Surrogate-model predictions

estimated r2SCAN+rVV10 gives hexagonal WC (11-20) on a cubic Al (100) substrate a work of separation (WoS) of 3.72 J/m^2.
estimated r2SCAN+rVV10 predicts that hexagonal Hf<sub>3</sub>Al<sub>3</sub>C<sub>5</sub> (0001) on a trigonal PtTe<sub>2</sub> (0001) substrate has a work of separation (WoS) of 1.53 J/m^2.
estimated r2SCAN+rVV10 predicts that tetragonal CuAu (101) on a trigonal Li<sub>2</sub>ZrF<sub>6</sub> (10-10) substrate (remark: this method failed a lab check: work of separation) has a work of separation (WoS) of 0.35 J/m^2.
estimated r2SCAN+rVV10 predicts that orthorhombic IrSi (011) on an orthorhombic IrGe (011) substrate has a work of separation (WoS) of 3.78 J/m^2.
estimated r2SCAN+rVV10 gives orthorhombic PtGeSe (010) on an orthorhombic FeSe<sub>2</sub> (101) substrate a work of separation (WoS) of 1.13 J/m^2.
estimated r2SCAN+rVV10 predicts that C2/m Nb6C5(021) on Cmcm TaB(010) has a work of separation (WoS) of 4.16 J/m^2.
estimated r2SCAN+rVV10 gives C2/m CoGe(001) on Fm-3m NdS(100) a work of separation (WoS) of 2.33 J/m^2.
estimated r2SCAN+rVV10 gives the Na (110)–MoO<sub>2</sub> (010) interface (remark: this method has passed no lab check, and failed one on pairs that react) an interfacial cleavage energy of 1.6 J/m^2.
estimated r2SCAN+rVV10 gives P-31m Ta2N(11-2-1) on Pnma InSbS3(001) (remark: this method failed a lab check: work of separation) a work of separation (WoS) of 2.49 J/m^2.
estimated r2SCAN+rVV10 gives tetragonal Mo<sub>5</sub>Si<sub>3</sub> (100) on a cubic AgSbF<sub>6</sub> (100) substrate (remark: this method failed a lab check: work of separation) a work of separation (WoS) of 2.32 J/m^2.
estimated r2SCAN+rVV10 gives cubic TmTl (110) on a cubic NiSi<sub>2</sub> (110) substrate a work of separation (WoS) of 2.59 J/m^2.
estimated r2SCAN+rVV10 gives cubic MgAu (111) on a hexagonal Ni<sub>3</sub>N (11-21) substrate a work of separation (WoS) of 2.61 J/m^2.
estimated r2SCAN+rVV10 predicts that orthorhombic Cu<sub>2</sub>GeTe<sub>3</sub> (121) on a tetragonal V<sub>8</sub>N (100) substrate has a work of separation (WoS) of 3.1 J/m^2.
estimated r2SCAN+rVV10 predicts that Fm-3m Rb2O(111) on Pnma MoO3(100) has a work of separation (WoS) of 0.9 J/m^2.
estimated r2SCAN+rVV10 predicts that P-43m Cu3TaTe4(100) on Pbam PbZrO3(001) has a work of separation (WoS) of 0.83 J/m^2.
estimated r2SCAN+rVV10 gives cubic MgAl<sub>2</sub>O<sub>4</sub> (100) on a cubic GaAs (100) substrate a work of separation (WoS) of 2.2 J/m^2.
estimated r2SCAN+rVV10 predicts that rhombohedral PtCoO<sub>2</sub> (0001) on a tetragonal YB<sub>4</sub> (001) substrate has a work of separation (WoS) of 4.85 J/m^2.
estimated r2SCAN+rVV10 predicts that cubic ScAs (100) on a cubic TaRuSb (100) substrate (remark: this method failed a lab check: work of separation) has a work of separation (WoS) of 1.7 J/m^2.
estimated r2SCAN+rVV10 predicts that trigonal SiTe<sub>2</sub> (10-10) on a tetragonal MoB (001) substrate has a work of separation (WoS) of 1.54 J/m^2.
estimated r2SCAN+rVV10 predicts that Pm-3m LaPd3(110) on Pm-3m BaSnO3(110) (remark: this method failed a lab check: work of separation) has a work of separation (WoS) of 2.51 J/m^2.
estimated r2SCAN+rVV10 gives cubic YNi<sub>2</sub> (110) on a cubic Nb<sub>3</sub>Te (110) substrate a work of separation (WoS) of 4.63 J/m^2.
estimated r2SCAN+rVV10 predicts that Pm-3m Sc3InN(111) on Fd-3m LaPt2(111) has a work of separation (WoS) of 2.89 J/m^2.
estimated r2SCAN+rVV10 predicts that hexagonal TaGe<sub>2</sub> (0001) on a tetragonal CuBS<sub>2</sub> (103) substrate (remark: this method failed a lab check: work of separation) has a work of separation (WoS) of 1.37 J/m^2.
estimated r2SCAN+rVV10 gives tetragonal Pd<sub>4</sub>S (110) on a hexagonal AuSn (10-10) substrate a work of separation (WoS) of 2.68 J/m^2.
estimated r2SCAN+rVV10 predicts that tetragonal CoPt (101) on a trigonal Te (10-10) substrate (remark: this method failed a lab check: work of separation) has a work of separation (WoS) of 1.66 J/m^2.
estimated r2SCAN+rVV10 gives tetragonal Sn (110) on a rhombohedral MgPSe<sub>3</sub> (0001) substrate (remark: this method failed a lab check: work of separation) a work of separation (WoS) of 0.3 J/m^2.
estimated r2SCAN+rVV10 gives the W (110)–Bi<sub>2</sub>O<sub>3</sub> (−101) interface (remark: this method failed a lab check: a work of adhesion's change between two substrates) an interfacial cleavage energy of 2.14 J/m^2.
estimated r2SCAN+rVV10 predicts that Mg(0001) on ZrSiO4(101) (zircon structure) (remark: this method failed a lab check: a work of adhesion's change between two substrates) has an interfacial cleavage energy of 1.28 J/m^2.
estimated r2SCAN+rVV10 predicts that hexagonal AuSn (10-10) on a cubic Co<sub>2</sub>FeAl (111) substrate has a work of separation (WoS) of 2.94 J/m^2.
estimated r2SCAN+rVV10 predicts that cubic VN (100) on a hexagonal MnSb (10-10) substrate has a work of separation (WoS) of 0.85 J/m^2.
estimated r2SCAN+rVV10 gives orthorhombic Sr<sub>2</sub>PdO<sub>3</sub> (101) on a monoclinic Ga<sub>2</sub>Se<sub>3</sub> (010) substrate a work of separation (WoS) of 1.13 J/m^2.
estimated r2SCAN+rVV10 predicts that hexagonal Zr<sub>2</sub>InN (0001) on an orthorhombic BeAl<sub>2</sub>O<sub>4</sub> (100) substrate (remark: this method failed a lab check: work of separation) has a work of separation (WoS) of 2.24 J/m^2.